Output of a DFT surrogate for known or invented materials (not calculations):

an ML model of a dielectric-dependent hybrid+SOC predicts that the β-Ga2O3/β-Al1.5Ga0.5O3 heterojunction, (001) orientation, at the in-plane lattice constant of β-Al0.25Ga1.75O3 (remark: this method failed a lab check) has a ΔEc (β-Al1.5Ga0.5O3 relative to β-Ga2O3) of 1.30 eV.
ML-r2SCAN+rVV10 gives MoSi2N4 monolayer in contact with Re(0001) a rigid work of separation of 0.48 J/m².
ML-HSE06 predicts that Si on Zn's site in Cu2ZnSiO4 (P21) (remark: further charges may be stable) has a (−1/0) level relative to the valence band maximum of 2.27 eV.
ML-r²SCAN gives orthorhombic MgAsS2 (Pna2_1) (temp. 300 K) an isotopically pure κph of 2.99 W/mK.
an ML model of a dielectric-dependent hybrid+SOC predicts that SrGeO3/CaHfO3 on Y0.5Bi0.5ScO3(001) (remark: this method failed a lab check) has a ΔEv (SrGeO3 relative to CaHfO3) of 0.47 eV.
ML-HSE06+SOC gives the MgSe/AlAs0.1875Sb0.8125 heterojunction, (001) orientation, at the in-plane lattice constant of GaSb (remark: this method failed a lab check) a ΔEc (AlAs0.1875Sb0.8125 relative to MgSe) of 0.22 eV.
ML-r²SCAN gives the interface between RuGa and GaP(110) an interfacial energy σ of 0.76 J/m².
ML-r²SCAN gives TaB2 on GaSb(001) an interfacial energy σ of 1.41 J/m².
ML-r²SCAN predicts that hexagonal BaLa2Ga6 (P6/mmm) has a plasma frequency of 2.88 eV.
ML-HSE06 gives triclinic Na2Hf12O25 (P1) an electronic part of the relative permittivity (εel) of 3.90.
ML-r2SCAN+rVV10 gives trigonal Ca4Bi4Se5S5 (P-3m1) an effective hole mass of 0.80 m_e.
ML-HSE06+SOC predicts that the InAs0.875Sb0.125/Al0.125Ga0.875Sb heterojunction, (001) orientation, at the in-plane lattice constant of GaSb (remark: this method failed a lab check) has a ΔEc (Al0.125Ga0.875Sb relative to InAs0.875Sb0.125) of 0.96 eV.